Machine-learning estimates, not calculations

{"formula": "tetragonal TiSrO3", "sg": "I4/mcm", "case": "Sc(Sr)–Mo(Sr) pair", "xc": "surrogate HSE", "remark": "shallow levels aren't counted", "transition level below conduction band (+4/+3) [eV]": 1.8}
{"formula": "rutile GeO2", "case": "Mn(i)–Mg(Ge) pair", "xc": "estimated HSE", "binding energy (positive if they attract) (between neutral defects) [eV]": 6.12}
{"formula": "wurtzite GaN", "sg": "P63mc", "case": "vacancy of N next to interstitial Cu", "xc": "surrogate HSE", "binding energy (positive if they attract) (v_N(-1) + Cu_i(+1) → v_N–Cu_i(0)) [eV]": 2.31}
{"formula": "m-HfO2", "case": "La(Hf)–As(Hf) pair", "xc": "estimated HSE", "binding energy (positive if they attract) (Fermi level at mid-gap) [eV]": 0.77}
{"formula": "zinc-blende GaP", "sg": "F-43m", "case": "Mo on Ga's site next to P on Ga's site", "xc": "ML-predicted HSE", "binding energy (positive if they attract) (Mo_Ga(+1) + P_Ga(+1) → Mo_Ga–P_Ga(+2)) [eV]": 0.16}
{"formula": "monoclinic ZrO2", "sg": "P21/c", "case": "Re on Zr's site next to interstitial O", "xc": "ML-HSE", "binding energy (positive if they attract) (Fermi level at the host's own trapped hole's level) [eV]": -1.66}
{"formula": "bixbyite In2O3", "case": "O(i)–Na(i) pair", "xc": "ML-predicted HSE", "remark": "shallow levels aren't counted", "transition level above valence band (+2/+1) [eV]": 0.55}
{"formula": "rutile SnO2", "sg": "P42/mnm", "case": "Mg on Sn's site next to Sc on Sn's site", "xc": "surrogate HSE", "remark": "shallow levels aren't counted", "transition level below conduction band (0/-1) [eV]": 1.67}